Estimates for ideal, clean interfaces

Rh(111) (Fm-3m) on TlBiTe2(0001) (R-3m) | surrogate r2SCAN+rVV10 (remark: this method failed a lab check: work of separation) | work of separation 1 J m-2
P42/mnm RuO2(100) on R-3m NaInS2(10-14) | surrogate r2SCAN+rVV10 (remark: this method failed a lab check: work of separation) | work of separation 0.48 J m-2